ML-r2SCAN+rVV10 with HSE06 band edges gives Fm-3m LiBr(100) on C2/c Nb2O5(100) a VBO (LiBr − Nb2O5) of 1.72 eV.
ML-r2SCAN+rVV10 with HSE06 band edges gives a film of cubic C (100) on hexagonal ZnO (11-20) a VBO (C − ZnO) of 1.53 eV.
ML-r2SCAN+rVV10 with HSE06 band edges predicts that P-3m1 MgBe2N2(0001) on F-43m InSb(110) has a VBO (MgBe2N2 − InSb) of -0.98 eV.
ML-r2SCAN+rVV10 with HSE06 band edges predicts that Fm-3m CaO(100) on Fm-3m SrTe(100) has a VBO (CaO − SrTe) of -1.54 eV.
ML-r2SCAN+rVV10 with HSE06 band edges gives a film of orthorhombic Ge2ON2 (110) on cubic PbS (100) a VBO (Ge2ON2 − PbS) of -2.28 eV.
ML-r2SCAN+rVV10 with HSE06 band edges predicts that a film of cubic BaO (100) on hexagonal MoTe2 (0001) has a VBO (BaO − MoTe2) of 0.12 eV.
ML-r2SCAN+rVV10 with HSE06 band edges predicts that a film of tetragonal ZnF2 (100) on hexagonal ZnO (11-20) has a VBO (ZnF2 − ZnO) of -1.73 eV.
ML-r2SCAN+rVV10 with HSE06 band edges predicts that a film of cubic In2O3 (100) on cubic CaS (100) has a VBO (In2O3 − CaS) of -1.61 eV.
ML-r2SCAN+rVV10 with HSE06 band edges gives P21/c XeF4(10-2) on I41/amd YVO4(100) a VBO (XeF4 − YVO4) of -1.03 eV.
ML-r2SCAN+rVV10 with HSE06 band edges predicts that a film of trigonal SrZn2As2 (0001) on tetragonal ScVO4 (101) has a VBO (SrZn2As2 − ScVO4) of 3.56 eV.
ML-r2SCAN+rVV10 with HSE06 band edges gives R-3 BaSnF6(01-12) on Fm-3m ZrO2(110) a VBO (BaSnF6 − ZrO2) of -3.80 eV.
ML-r2SCAN+rVV10 with HSE06 band edges predicts that a film of cubic LiBr (110) on hexagonal CaP (10-10), coincidence cell 2 has a VBO (LiBr − CaP) of -3.81 eV.
ML-r2SCAN+rVV10 with HSE06 band edges predicts that a film of cubic Mg3NF3 (100) on orthorhombic KAs (001) has a VBO (Mg3NF3 − KAs) of -2.83 eV.
ML-r2SCAN+rVV10 with HSE06 band edges gives a film of trigonal Nd2O2S (01-11) on rhombohedral Al2O3 (0001), coincidence cell 2 (remark: 4f levels left out) a VBO (Nd2O2S − Al2O3) of 1.44 eV.
ML-r2SCAN+rVV10 with HSE06 band edges gives a film of monoclinic XeF3 (10-1) on ferroelectric orthorhombic ZrO2 (210) a VBO (XeF3 − ZrO2) of -0.59 eV.
ML-r2SCAN+rVV10 with HSE06 band edges predicts that a film of tetragonal AgInSe2 (101) on rhombohedral NaBiO3 (0001) has a VBO (AgInSe2 − NaBiO3) of 2.16 eV.
ML-r2SCAN+rVV10 with HSE06 band edges gives P3121 Te(10-10) on Fm-3m Xe(100) a VBO (Te − Xe) of 3.50 eV.
ML-r2SCAN+rVV10 with HSE06 band edges predicts that Fm-3m MgO(100) on P4/nmm Ba2OTe(001) has a VBO (MgO − Ba2OTe) of -1.72 eV.
ML-r2SCAN+rVV10 with HSE06 band edges predicts that a film of tetragonal Ba4Sb2O (101) on orthorhombic NaAlF4 (010) has a VBO (Ba4Sb2O − NaAlF4) of 7.04 eV.
ML-r2SCAN+rVV10 with HSE06 band edges predicts that Fm-3m CsH(100) on I41/amd TiO2(112) has a VBO (CsH − TiO2) of 3.36 eV.
ML-r2SCAN+rVV10 with HSE06 band edges predicts that a film of rhombohedral NaHoS2 (10-14) on hexagonal InGaO3 (10-12) (remark: 4f levels left out) has a VBO (NaHoS2 − InGaO3) of 2.23 eV.
ML-r2SCAN+rVV10 with HSE06 band edges gives a film of orthorhombic MgSiN2 (010) on orthorhombic SrZnO2 (100) a VBO (MgSiN2 − SrZnO2) of 0.23 eV.
ML-r2SCAN+rVV10 with HSE06 band edges gives a film of cubic CaTe (100) on orthorhombic Ta3N5 (001) a VBO (CaTe − Ta3N5) of 1.15 eV.
ML-r2SCAN+rVV10 with HSE06 band edges predicts that a film of orthorhombic SiSe2 (110) on cubic CuI (110), coincidence cell 2 has a VBO (SiSe2 − CuI) of -1.16 eV.
ML-r2SCAN+rVV10 with HSE06 band edges gives P4/nmm SrHBr(001) on P42/mnm SnO2(100), fit 2 a VBO (SrHBr − SnO2) of 2.01 eV.
ML-r2SCAN+rVV10 with HSE06 band edges gives a film of perovskite NdScO3 (100) on tetragonal PbTiO3 (100) (remark: 4f levels left out) a VBO (NdScO3 − PbTiO3) of -0.87 eV.
ML-r2SCAN+rVV10 with HSE06 band edges predicts that a film of orthorhombic LaGaO3 (100) on rhombohedral Bi2Te3 (0001) has a VBO (LaGaO3 − Bi2Te3) of -2.12 eV.
ML-r2SCAN+rVV10 with HSE06 band edges gives a film of rock-salt MgO (100) on AgGaSb2 (110) (I-42d), coincidence cell 2 a VBO (MgO − AgGaSb2) of -1.97 eV.
ML-r2SCAN+rVV10 with HSE06 band edges gives a film of perovskite GdGaO3 (001) on cubic Ge (110), coincidence cell 3 (remark: 4f levels left out) a VBO (GdGaO3 − Ge) of -3.97 eV.
ML-r2SCAN+rVV10 with HSE06 band edges gives a film of trigonal HfSe2 (0001) on rhombohedral Ga2O3 (0001) a VBO (HfSe2 − Ga2O3) of 1.19 eV.
ML-r2SCAN+rVV10 with HSE06 band edges gives a film of trigonal SrMg2Sb2 (0001) on orthorhombic Ag3PS4 (100) a VBO (SrMg2Sb2 − Ag3PS4) of 1.31 eV.
ML-r2SCAN+rVV10 with HSE06 band edges gives a film of rhombohedral AlF3 (10-11) on monoclinic InTaO4 (010) a VBO (AlF3 − InTaO4) of -2.97 eV.